{"compound": "C5H6N2O2", "space_group": "Ibam", "method": "ML-G0W0 with spin-orbit coupling", "estimated energy band gap [eV]": 5.57}
{"compound": "C15H19NO4S", "space_group": "P2_1", "method": "ML-HSE06 hybrid DFT", "estimated energy band gap [eV]": 4.99}
{"compound": "BeSi2", "space_group": "I4_1/amd", "method": "ML-HSE06 hybrid DFT", "estimated energy band gap [eV]": 0.00}
{"compound": "Y4C3", "space_group": "I-43d", "method": "ML-HSE06 hybrid DFT", "estimated energy band gap [eV]": 1.11}
{"compound": "Cs3LaY2Sn3S12", "space_group": "P21/m", "method": "ML-HSE06 hybrid DFT", "estimated energy band gap [eV]": 2.87}
{"compound": "PuLa2N4", "space_group": "Pbam", "method": "ML-GW (G0W0 from r²SCAN)", "estimated energy band gap [eV]": 0.91}
{"compound": "Sn2ZnIr2", "space_group": "Immm", "method": "ML-HSE06 hybrid DFT", "estimated energy band gap [eV]": 0.00}
{"compound": "InMg2SbN4", "space_group": "Amm2", "method": "ML-HSE06 hybrid DFT", "estimated energy band gap [eV]": 1.98}